- film of hexagonal Na3As(10-11) on mullite-type Bi2Al4O9(100): ML-r2SCAN+rVV10 with HSE06 band edges Ev(film) - Ev(substrate) 2.58 eV
- film of orthorhombic GeSe(001) on tetragonal CuGaS2(101): ML-r2SCAN+rVV10 with HSE06 band edges Ev(film) - Ev(substrate) 0.48 eV
- film of orthorhombic CaTiO3(010) on cubic AlSb(111)A, coincidence cell 2: ML-r2SCAN+rVV10 with HSE06 band edges Ev(film) - Ev(substrate) -3.35 eV
- film of cubic BaF2(110) on chalcopyrite CuBS2(110): ML-r2SCAN+rVV10 with HSE06 band edges Ev(film) - Ev(substrate) -2.48 eV
- Fm-3m SrO(100) on P63/mmc MoSe2(0001), fit 2: ML-r2SCAN+rVV10 with HSE06 band edges Ev(film) - Ev(substrate) -0.04 eV
- Fm-3m NaBr(110) on Imma Zn2SnO4(010) [spinel (110)]: ML-r2SCAN+rVV10 with HSE06 band edges Ev(film) - Ev(substrate) -0.34 eV
- film of tetragonal La2O2Te(103) on tetragonal ZnF2(110), coincidence cell 2: ML-r2SCAN+rVV10 with HSE06 band edges Ev(film) - Ev(substrate) 4.73 eV
- film of tetragonal Ba2ZnN2(110) on rhombohedral CuAlO2(01-12): ML-r2SCAN+rVV10 with HSE06 band edges Ev(film) - Ev(substrate) 0.79 eV
- film of cubic LaN(100) on hexagonal WS2(0001): ML-r2SCAN+rVV10 with HSE06 band edges Ev(film) - Ev(substrate) 0.78 eV
- film of cubic MnSe(100) on orthorhombic Bi2TeO6(010): ML-r2SCAN+rVV10 with HSE06 band edges Ev(film) - Ev(substrate) 2.09 eV
- film of cubic BaSnO3(100) on cubic SiGe(110), coincidence cell 2: ML-r2SCAN+rVV10 with HSE06 band edges Ev(film) - Ev(substrate) -2.76 eV
- film of cubic CaS(100) on orthorhombic Ca3SiO(100): ML-r2SCAN+rVV10 with HSE06 band edges Ev(film) - Ev(substrate) -3.48 eV
- film of tetragonal CdAs2(100) on tetragonal ThOSe(001): ML-r2SCAN+rVV10 with HSE06 band edges Ev(film) - Ev(substrate) 1.11 eV
- film of cubic BeS(110) on orthorhombic SrGd2O4(101): ML-r2SCAN+rVV10 with HSE06 band edges (remark: 4f levels left out) Ev(film) - Ev(substrate) 0.71 eV
- film of rhombohedral LiCoO2(0001) on rhombohedral RbHoS2(0001): ML-r2SCAN+rVV10 with HSE06 band edges (remark: 4f levels left out) Ev(film) - Ev(substrate) -0.37 eV
- film of orthorhombic PbO(100) on rhombohedral MgB9N(10-11): ML-r2SCAN+rVV10 with HSE06 band edges Ev(film) - Ev(substrate) -1.21 eV
- P63/mmc MoS2(0001) on P42/mnm GeO2(100), fit 3: ML-r2SCAN+rVV10 with HSE06 band edges Ev(film) - Ev(substrate) 3.60 eV
- film of orthorhombic GeSe(100) on trigonal SrMg2Sb2(0001): ML-r2SCAN+rVV10 with HSE06 band edges Ev(film) - Ev(substrate) -0.55 eV
- film of trigonal AlPO4(10-10) on monoclinic MnPS3(001): ML-r2SCAN+rVV10 with HSE06 band edges Ev(film) - Ev(substrate) -4.14 eV
- Pnnm OsP2(010) on Pm-3m Ca3PN(110): ML-r2SCAN+rVV10 with HSE06 band edges Ev(film) - Ev(substrate) -1.11 eV
- Fm-3m LiBr(100) on R-3m KHoS2(10-11), fit 2: ML-r2SCAN+rVV10 with HSE06 band edges (remark: 4f levels left out) Ev(film) - Ev(substrate) -1.35 eV
- film of monoclinic Y2SiO5(20-1) on hexagonal WSe2(0001): ML-r2SCAN+rVV10 with HSE06 band edges Ev(film) - Ev(substrate) -2.15 eV
- film of cubic CdS(111)A on wurtz-stannite Cu2CdSiS4(010): ML-r2SCAN+rVV10 with HSE06 band edges Ev(film) - Ev(substrate) -0.28 eV
- film of cubic antiperovskite Ca3PN(110) on cubic Ge(110): ML-r2SCAN+rVV10 with HSE06 band edges Ev(film) - Ev(substrate) -0.45 eV